According to ML-r²SCAN+SOC, the strontium indium fluoride SrIn2F8 (C2/m) has a valence-band spin-splitting energy of 0.00 meV.

According to ML-r²SCAN+SOC, the lithium indium fluoride Li5InF8 (C2/m) has a valence-band spin-splitting energy of 0.00 meV.

At the ML-r²SCAN+SOC level, As2MoO6 (Aea2) shows a valence-band spin-splitting energy of 0.18 meV.

According to ML-r²SCAN+SOC, NaSrPS4 (I4/mcm) has a valence-band spin-splitting energy of 0.00 meV.

According to ML-r²SCAN+SOC, C12H8Cl2O5 (C2/c) has a valence-band spin-splitting energy of 0.00 meV.

According to ML-r²SCAN+SOC, BaTaAg3Bi4Te11 (P21/m) has a valence-band spin-splitting energy of 0.00 meV.

According to ML-r²SCAN+SOC, Lu8O32PrY7 (Cm) has a valence-band spin-splitting energy of 1.71 meV.

At the ML-r²SCAN+SOC level, C20H18CuN2O10 (P-1) shows a valence-band spin-splitting energy of 0.00 meV.

According to ML-r²SCAN+SOC, the potassium cadmium zinc chloride KCdZnCl5 (C2/c) has a valence-band spin-splitting energy of 0.00 meV.

According to ML-r²SCAN+SOC, Rb4Hf5S12 (P-3m1) has a valence-band spin-splitting energy of 0.00 meV.

According to ML-r²SCAN+SOC, C15H9BrCrO3 (P-1) has a valence-band spin-splitting energy of 0.00 meV.

At the ML-r²SCAN+SOC level, Ba2Bi2Cu4Ge3S12 (C2/m) shows a valence-band spin-splitting energy of 0.00 meV.

According to ML-r²SCAN+SOC, C40H24F4N2O8Rh2 (P-1) has a valence-band spin-splitting energy of 0.00 meV.

According to ML-r²SCAN+SOC, CaF10S2 (C2/c) has a valence-band spin-splitting energy of 0.00 meV.

At the ML-r²SCAN+SOC level, Bi(CI3)F (Amm2) shows a valence-band spin-splitting energy of 22.89 meV.

According to ML-r²SCAN+SOC, B2MgO11PtZn5 (R-3) has a valence-band spin-splitting energy of 0.00 meV.